Estimated by a model fitted to DFT

ML-r2SCAN+rVV10 predicts that Fm-3m LiF(100) on F-43m ScNiSb(100) has a work of separation of 0.5 J/m².
ML-r2SCAN+rVV10 predicts that hexagonal Ti2AlC(0001) grown on hexagonal Hf(0001) has a work of separation of 4.4 J/m².
ML-r2SCAN+rVV10 predicts that Im-3m Ta(110) on I-42d SiO2(001) (remark: this method failed a lab check: work of separation) has a work of separation of 2.8 J/m².
ML-r2SCAN+rVV10 predicts that Pb(111)/ZnO(10−10) (remark: this method failed a lab check: a work of adhesion's change between two substrates) has a work of separation of 0.8 J/m².